At the ML-HSE06, on the structure from r2SCAN+U level, Ni1 O30 S6 V4 [P-1, triclinic] shows a high-frequency relative permittivity of 4.02.
According to ML-HSE06, CdAlSbS [Cc] has a high-frequency relative permittivity of 7.63.
At the ML-HSE06 level, C10H12CdO8 [C2/c, monoclinic] shows a high-frequency relative permittivity of 2.67.
At the ML-r²SCAN level, Cd1 Mg2 O4 Zn1 [I-42m, tetragonal] shows an electronic dielectric permittivity εel (r2SCAN meta-GGA) of 3.69.